Rough figures, taken from calculations and perturbed at random.

Note on a (11-24) grain boundary in Ru, second form, with its roomy atom taken out and its tight atom taken out: mean segregation energy ΔE_seg per point defect with approximate r2SCAN (Ansatz, on a learned potential's structure, mesh ang: 32) is about -1.2 eV.
The approximate r2SCAN prediction for the mean segregation energy ΔE_seg per point defect of the (10-15) ruthenium grain boundary containing an interstitial carbon impurity in cavity 2 is about -1.57 eV.
For the Mo Σ3(112) grain boundary with O substituted at the loose site (2× supercell), the mean segregation energy ΔE_seg per point defect at the approximate r2SCAN level of theory is -0.22 eV.
Checked the approximate LDA (Quantum ESPRESSO, on a learned potential's structure) mean segregation energy ΔE_seg per point defect for a Σ17(410) grain boundary in Mo with B in hole 1 and got -4.11 eV.
Turning to a (10-12) grain boundary in Ru with C in hole 3, the approximate r2SCAN (Ansatz, on a learned potential's structure, mesh ang: 32) mean segregation energy ΔE_seg per point defect amounts to 0.05 eV.
In the case of the Σ9(114) Ir GB interstitially co-doped with P (position 1) and H (position 3), the mean segregation energy ΔE_seg per point defect from approximate LDA (Quantum ESPRESSO, on a learned potential's structure, mesh ang: 32) is -1.07 eV.
The approximate r2SCAN (VASP, on a learned potential's structure, coarse mesh) prediction for the mean segregation energy ΔE_seg per point defect of Cu Σ11(113) with S_Cu at the tight GB site is -0.5 eV.
For the mean segregation energy ΔE_seg per point defect for the C-doped Ru (10-14) GB (model 2, interstitial site 3), the approximate r2SCAN value is -1.4 eV.
